Machine-learning estimates, not calculations

| crystal | method | remark | W_sep [J/m2] |
|---|---|---|---|
| YGe(111)/W2B(101) interface | ML-r2SCAN+rVV10 | - | 3.26 |
| TiAl3(001)/HfMo2(110) interface | ML-r2SCAN+rVV10 | - | 4.01 |
| YSb(100)/CaBr2(100) interface | ML-r2SCAN+rVV10 | this method failed a lab check: work of separation | 0.58 |
| HgF2(111)/hexagonal CdSe(11-20) interface | ML-r2SCAN+rVV10 | - | 0.84 |
| VIr3(110)/trigonal SiO2(10-10) interface | ML-r2SCAN+rVV10 | this method failed a lab check: work of separation | 3.12 |
| K(100)/LaSe(100) interface | ML-r2SCAN+rVV10 | - | 0.29 |
| Gd2BiO2(101)/Os(0001) interface | ML-r2SCAN+rVV10 | - | 2.2 |
| BaSnO3(110)/tetragonal BaTiO3(110) interface | ML-r2SCAN+rVV10 | - | 3.24 |
| Ti2AlN(0001)/CdBr2(0001) interface | ML-r2SCAN+rVV10 | this method failed a lab check: work of separation | 1.56 |
| Nb(110)/In2O3(110) interface | ML-r2SCAN+rVV10 | this method failed a lab check: work of separation | 3.36 |
| Ac(100)/SrS2(112) interface | ML-r2SCAN+rVV10 | this method failed a lab check: work of separation | 2.8 |
| ZrN(100)/LiC(101) interface | ML-r2SCAN+rVV10 | this method failed a lab check: work of separation | 1.3 |
| NbRu(111)/CsCuO(110) interface | ML-r2SCAN+rVV10 | this method failed a lab check: work of separation | 0.64 |
| F-43m LiAlGe(110) on Pm-3m BaSnO3(100) | ML-r2SCAN+rVV10 | - | 1.91 |
| Bi2O2Te(101)/AgScSe2(0001) interface | ML-r2SCAN+rVV10 | - | 1.11 |
| Sc5Si3(0001)/Ti2O(0001) interface | ML-r2SCAN+rVV10 | - | 3.7 |
| TaSi2(10-10)/WP2(010) interface | ML-r2SCAN+rVV10 | - | 2.92 |
| SrPd2(111)/BaSiO3(001) interface | ML-r2SCAN+rVV10 | this method failed a lab check: work of separation | 0.87 |
| RuAl(111)/Dy(10-10) interface | ML-r2SCAN+rVV10 | - | 4.13 |
| TaC(100)/VTc(111) interface | ML-r2SCAN+rVV10 | - | 3.2 |
| Pnma NiSi(011) on P63/mmc Lu(10-11) | ML-r2SCAN+rVV10 | - | 3.65 |
| Mo2C(010)/Ba3Nb2O8(0001) interface | ML-r2SCAN+rVV10 | this method failed a lab check: work of separation | 0.94 |
| GaS(0001)/CaCO3(21-34) interface | ML-r2SCAN+rVV10 | - | 0.22 |
| TmMg(100)/AgGaSe2(103) interface | ML-r2SCAN+rVV10 | this method failed a lab check: work of separation | 2.83 |